Rough figures, taken from calculations and perturbed at random.

In the case of a carbon–oxygen defect pair (C_Si–O_i) in β-Si3N4 (P63/m) (remark: C_Si–O_i can rearrange into a lower defect; the host may rearrange around O_i(-2)), the association energy for Fermi level in the middle of the gap (> 0 is attractive) from approximate HSE06 is about 1.3 eV.
Approximate r2SCAN puts the association energy for F_O• + Y_Al× -> (F_O-Y_Al)• (> 0 is attractive) for a fluorine–yttrium defect pair (F_O–Y_Al) in corundum (Al2O3) at about 0.2 eV.
The association energy for C_Si× + Cu_i• -> (C_Si-Cu_i)• (> 0 is attractive) for C on Si's site next to interstitial Cu in diamond cubic Si (Fd-3m), according to approximate HSE06, is about 0.05 eV.
The approximate HSE06 result for the association energy for B_Si′ + In_Si′ -> (B_Si-In_Si)′′ (> 0 is attractive) of a boron–indium defect pair (B_Si–In_Si) in Si is 0.2 eV.
The association energy for Ge_Si× + Zn_Si′′ -> (Ge_Si-Zn_Si)′′ (> 0 is attractive) obtained with approximate HSE06 for a germanium–zinc defect pair (Ge_Si–Zn_Si) in Si is about -0.17 eV.
